According to ML-r2SCAN+rVV10, Ag2TeSe (space group Cmc21) has a stiffness coefficient c33 of 61 GPa. According to ML-DFT-r2SCAN, Mg1 Nb5 V4 (space group P4/mmm) has a stiffness coefficient c33 of 189 GPa. At the ML-r2SCAN+rVV10 level, Te24 Ti1 Zr7 (space group P3m1) shows a stiffness coefficient c33 of 33 GPa. At the ML-DFT-r2SCAN level, Si3Ir4Cu (space group P4/mmm) shows a stiffness coefficient c33 of 384 GPa. At the ML-DFT-r2SCAN level, Cr1 Ni6 Ti1 (space group P6̄m2) shows a stiffness coefficient c33 of 377 GPa. According to ML-DFT-r2SCAN, Mo1 Sr2 Ti1 (space group Pmmn) has a stiffness coefficient c33 of 49 GPa. At the ML-DFT-r2SCAN level, Au1 Ge2 Pt1 (space group Pmc2₁) shows a stiffness coefficient c33 of 185 GPa. According to ML-DFT-r2SCAN, Au3 Co2 Ga1 La2 Mo1 (space group P6₃/mmc) has a stiffness coefficient c33 of 146 GPa.